Estimates for ideal, clean interfaces

Formula & Method & Remark & Work of separation [J/m²] \\
\hline
YGe$_{3}$(010) on top of ZrGe(110) & ML-predicted r2SCAN+rVV10 & - & 2.4 \\
Sc$_{2}$C(0001) on top of Ag$_{2}$SO$_{4}$(001) & ML-predicted r2SCAN+rVV10 & this method failed a lab check: work of separation & 3 \\
IrGe(101) on top of Ni(100) & ML-predicted r2SCAN+rVV10 & - & 3.9 \\
HfSi(001) on top of Cu(111) & ML-predicted r2SCAN+rVV10 & - & 3.1 \\